Surrogate-model predictions for possibly hypothetical materials.

With ML-r²SCAN+rVV10, we obtain for amorphous Ba49Ge24Fe20In7 oxide (remark: a learned potential made the glass) a formation energy relative to the pure elements of -2.52 eV/atom. With ML-r2SCAN, we obtain for the (10-10) surface of ZnCr5Fe3CuRu6 (space group P63mc) a work function φ of 4.43 eV. Calculations on cubic Be4Cu3Pt(411) surface (space group Im-3m, No. 229) with an ML model of the study of adsorption in HSE06+D4 (starting from r²SCAN's structures) yield a HSE06-D4 adsorption energy of OH of -1.61 eV. Calculations on Lu5Si3 on Si(001) with ML-r2SCAN yield a γ_int of 0.93 J m⁻². Calculations on Zn_Sc in monoclinic Sc2Se3 (space group C2/m, No. 12) with ML-HSE06 (remark: further charges may be stable) yield a (0/−) thermodynamic transition level above the valence band edge of 0.02 eV. With ML-r²SCAN+rVV10 with HSE06 band edges, we obtain for Ge on Se's site in Zn2GeP2Se (space group I-4m2) (remark: further charges may be stable) a (+/0) thermodynamic transition level above the valence band edge of 0.14 eV. With ML-r²SCAN+rVV10, we obtain for P63mc InN(0001)A on F-43m TiPtGe(110) (remark: this method failed a lab check) a W_sep of 3.12 J m⁻². With ML-r2SCAN, we obtain for V_N (q = 0) in orthorhombic Hf7Lu4Li6N12 (space group Pbam, No. 55) (in the nitrogen-rich limit) a defect formation enthalpy ΔH_f of 4.39 eV.